Estimates from a network trained on simulations for real and hypothetical materials (not first-principles results).

The (10-12) face of AsLa2N (P63/mmc) was studied in ML-PBEsol, where its surface energy equals 0.84 J/m2. The (102) face of FeMnRu2 (P4/mmm) was studied in ML-r²SCAN, where its surface energy equals 2.41 J/m2. The (011) surface of SnTa2O6 (Cm) was studied in ML-r²SCAN, where its surface energy equals 0.82 J/m2. Within ML-r²SCAN, the (111) face of CuO4Ru (Pnc2) is found to have a surface energy of 0.90 J/m2. Within ML-r2SCAN+rVV10, the (111) surface of Mg8NbSb3N12 (P2) is found to have a surface energy of 1.80 J/m2. Within ML-r2SCAN+rVV10, the (211) surface of Nb4Al2C (Fd-3m) is found to have a surface energy of 2.74 J/m2. Within ML-r2SCAN+rVV10, the (001) face of Ag5Br2S4V (Amm2) is found to have a surface energy of 0.28 J/m2. Within ML-PBEsol, the (10-11) face of GaLaPd2 (P63/mmc) is found to have a surface energy of 1.24 J/m2. Within ML-r²SCAN, the (001) face of AlCuPd2 (P4/mmm) is found to have a surface energy of 1.83 J/m2. Within ML-r²SCAN, the (110) surface of V5Ga2Ge (Fmmm) is found to have a surface energy of 2.09 J/m2. Within ML-r²SCAN, the (331) face of CuGeLiY (F-43m) is found to have a surface energy of 1.00 J/m2. Within ML-r²SCAN, the (100) face of CeK2N6O18 (P21/c) is found to have a surface energy of 0.15 J/m2. Within ML-r²SCAN, the (100) face of Ir2La3OSn (Fd-3m) is found to have a surface energy of 0.93 J/m2. Within ML-r²SCAN, the (101) surface of Pb3O4 (P-421c) is found to have a surface energy of 0.35 J/m2. Within ML-r2SCAN+rVV10, the (0001) face of Ca2SrTe3 (P-3m1) is found to have a surface energy of 0.87 J/m2. Within ML-PBEsol, the (110) face of AlFe2Tb2 (Cmmm) is found to have a surface energy of 1.47 J/m2. Within ML-r²SCAN, the (110) face of AgAu16Ga7TaZn7 (P4/mmm) is found to have a surface energy of 0.78 J/m2. Within ML-r²SCAN, the (221) face of TlZn3 (Pm-3m) is found to have a surface energy of 0.37 J/m2. Within ML-r2SCAN+rVV10, the (401) face of CuGaSr (P213) is found to have a surface energy of 1.05 J/m2. The (210) face of AsPdSb (P213) was studied in ML-r²SCAN, where its surface energy equals 0.90 J/m2. Within ML-r2SCAN+U+rVV10, the (01-12) face of CuF6Na3 (R-3) is found to have a surface energy of 0.57 J/m2. The (10-1) face of Ag6Cs2FrI9 (P21) was studied in ML-r²SCAN, where its surface energy equals 0.10 J/m2. Within ML-r²SCAN, the (021) face of CuGe4Rb3 (Pmmn) is found to have a surface energy of 0.29 J/m2. Within ML-r²SCAN, the (110) face of Cu5Er2MnNi (I4/m) is found to have a surface energy of 1.60 J/m2.